Neural-network predictions for materials that may not exist (not calculations).

With ML-r²SCAN+rVV10, we obtain for a-In0.72Mg0.28O1.06N0.2 (remark: a learned potential made the glass) a gravimetric density of 6.05 g/cm3.
Calculations on the (101) surface of Cs3KAu2O (I-42m) with ML-r2SCAN meta-GGA yield a valence band maximum below the vacuum level of 2.44 eV.
With ML-r²SCAN+rVV10, we obtain for YRhGaSb3 (114) (P-4m2) a surface energy per unit area of 0.88 J m-2.
Calculations on double-layer CuF(OH) with ML-r²SCAN+rVV10 (remark: this method failed a lab check) yield a separation energy per unit area of 0.862 J m-2.
With ML-HSE06 hybrid DFT, we obtain for a-As15Sb15Te62Se8 (at.%) (remark: a learned potential made the glass) an estimated band gap excluding tail states of 1.23 eV.
Calculations on Ti4AlN2 (Cmcm) with ML-r²SCAN+rVV10 yield a modulus of rigidity (G) of 121 GPa.
With ML-r²SCAN+rVV10, we obtain for trigonal BaSb2O6(10-12)/orthorhombic KNbO3(010) (remark: this method failed a lab check) a work of separation per unit area of 1.24 J m-2.
With ML-r²SCAN+rVV10, we obtain for La2WO5(O2) (Pbca) an average electron effective mass of 4.2 m_e.
With ML-r²SCAN with HSE06 band edges, we obtain for a Ru interstitial (Ru_i) in AgRuO4 (P-1) (in the growth that favours it most) (remark: further charges may be stable) a formation energy (EF = Eg/2) of 2.77 eV.
With an ML model of a dielectric-dependent hybrid with spin–orbit coupling, we obtain for the LaAlO3/KTaO3 heterojunction grown on CaTiO3(001) (remark: this method failed a lab check) an Ec(KTaO3) - Ec(LaAlO3) of -1.97 eV.
Calculations on Tl4HgF4 (110) (I4/m) (from the bulk band edges) with ML-HSE06 hybrid DFT yield a valence band maximum below the vacuum level of 5.33 eV.
With ML-r²SCAN with HSE06 band edges, we obtain for Ge at the P position (Ge_P) in ZnP4 (zinc tetraphosphide) (P41212) (in the growth that favours it most) (remark: further charges may be stable) a formation energy (EF = Eg/2) of 0.44 eV.
With ML-r2SCAN meta-GGA, we obtain for Sc4TiIn3Ga12Pd5 (Im-3m) a resistivity ρ at 300 K of 45.1 μΩ-cm.
With ML-r2SCAN meta-GGA, we obtain for a neutral vacant Sn site (Va_Sn) in HfTa2Sn3 (P6/mmm) (Sn-rich) a defect formation energy of 1.53 eV.
Calculations on the InGaP (In content 12.5%)/AlPSb (Sb content 68.75%) heterojunction grown on GaSb(001) with ML-HSE06 with spin–orbit coupling (remark: this method failed a lab check) yield an Ec(AlP0.3125Sb0.6875) - Ec(In0.125Ga0.875P) of 0.59 eV.
Calculations on a-HfO2 covered by ZrSi3 with ML-r2SCAN meta-GGA (remark: a learned potential made the glass) yield an unrelaxed W_sep of 1.70 J m-2.